Surrogate-model predictions

NbIr(101) (P4/mmm) deposited on GeO<sub>2</sub>(10-11) (P3<sub>1</sub>21)
functional: ML-predicted r2SCAN+rVV10
remark: this method failed a lab check: work of separation
work of separation: 2.67 J m⁻²

LaMg(110) (Pm-3m) deposited on Zr<sub>3</sub>Te(100) (I-4)
functional: ML-predicted r2SCAN+rVV10
work of separation: 2.06 J m⁻²